Learned estimates of DFT results for possibly hypothetical materials.

Calculations on amorphous Ge–As–Sb–Te (23 at.% Ge, 23 at.% As, 47 at.% Sb and 7 at.% Te) with ML-r²SCAN+rVV10 (remark: a learned potential made the glass) yield a Young modulus of 36.3 GPa.
With ML-r²SCAN+rVV10, we obtain for amorphous Ge–As–Se (14 at.% Ge, 31 at.% As and 55 at.% Se) (remark: a learned potential made the glass) a Young modulus of 16.1 GPa.
Calculations on amorphous HfPbGaOx (Hf:Pb:Ga = 62:31:7) with ML-r²SCAN+rVV10 (remark: a learned potential made the glass) yield a Young modulus of 83 GPa.
With ML-r²SCAN+rVV10, we obtain for amorphous SnGeInOx (Sn:Ge:In = 57:30:13) (remark: a learned potential made the glass) a Young modulus of 107 GPa.
With ML-r²SCAN+rVV10, we obtain for amorphous InZnSiOx (In:Zn:Si = 45:39:16) (remark: a learned potential made the glass) a Young modulus of 96 GPa.
With ML-r2SCAN, we obtain for amorphous Fe–Ga–Zr (76 at.% Fe, 16 at.% Ga and 8 at.% Zr) (remark: a learned potential made the glass; the modulus is about 15% above a fully relaxed glass's) a Young modulus of 126 GPa.
Calculations on amorphous TaSiLaOx (Ta:Si:La = 66:17:17) with ML-r²SCAN+rVV10 (remark: a learned potential made the glass) yield a Young modulus of 81 GPa.
With ML-r²SCAN+rVV10, we obtain for amorphous Si-Hf-B-O-N (cation ratio Si:Hf:B = 72:15:13, N/(N+O) = 0.47) (remark: a learned potential made the glass) a Young modulus of 134 GPa.
Calculations on amorphous indium gallium germanium silicon oxide (Ga/(In+Ga+Ge+Si) = 0.1, Ge/(In+Ga+Ge+Si) = 0.08, Si/(In+Ga+Ge+Si) = 0.04) with ML-r²SCAN+rVV10 (remark: a learned potential made the glass) yield a Young modulus of 105 GPa.
With ML-r²SCAN+rVV10, we obtain for amorphous In-Zn-Ga-O (cation ratio In:Zn:Ga = 53:37:10) (remark: a learned potential made the glass) a Young modulus of 104 GPa.
With ML-r²SCAN+rVV10, we obtain for amorphous SiHfTaOx (Si:Hf:Ta = 58:26:16) (remark: a learned potential made the glass) a Young modulus of 74 GPa.
Calculations on amorphous Al41Nb34Cu20Hf5 oxide with ML-r²SCAN+rVV10 (remark: a learned potential made the glass) yield a Young modulus of 106 GPa.